Machine-learning estimates (not calculations)

formula & symmetry & case & method & remark & result \\
\hline
Fe₆Al₂B(112̄0) & P6̄2m & - & ML-RPBE & - & H adsorption energy (RPBE) -0.51 eV \\
CaMn₂MoO₆ & P1 & - & ML-r2SCAN+U & - & formation energy -2.31 eV per atom \\
Hf3Zr2Hg2C2N2 & R-3m & (11-20) surface & ML-r²SCAN & - & vacuum work function 3.40 eV \\
cubic CaO (100) on top of tetragonal TeO₂ (110) & - & - & ML-r2SCAN+rVV10 with HSE06 band edges & - & valence band offset (CaO relative to TeO₂) 0.07 eV \\
orthorhombic V₃B₄ (001) on orthorhombic BaCO₃ (100) & - & - & ML-r2SCAN+rVV10 with HSE06 band edges & this method failed a lab check & n-type Schottky barrier 1.72 eV \\
AlAs/In₀.₆₈₇₅Al₀.₂₅Ga₀.₀₆₂₅As interface on a (001) AlP substrate & - & - & ML-HSE06+SOC & this method failed a lab check & valence band offset (AlAs relative to In₀.₆₈₇₅Al₀.₂₅Ga₀.₀₆₂₅As) -0.68 eV \\
Nb₅RuIr₄ & P4/mmm & - & ML-r²SCAN & - & ωp 6.95 eV \\
C12H24In10O8Zn & P-1 & - & ML-r2SCAN+rVV10 & - & CBM effective mass 0.68 m_0 \\
PdGeF₆ & P3̄1c & - & ML-r²SCAN & - & mh 25.1 m_0 \\
Rb₃Sc₂Os₂Br₁₂ & F4̄3m & - & ML-HSE06+D3 & - & formation energy -1.35 eV per atom \\
amorphous Si₀.₆Sc₀.₄O₁.₁N₀.₄₇ in contact with GaN & - & - & ML-r2SCAN with hybrid band edges & a learned potential made the glass; this method failed a lab check & conduction-band offset ΔEc (barrier for electrons) 2.50 eV \\
La₂Pd₇(0001) & R3̄m & - & ML-r²SCAN & - & vacuum work function 2.92 eV \\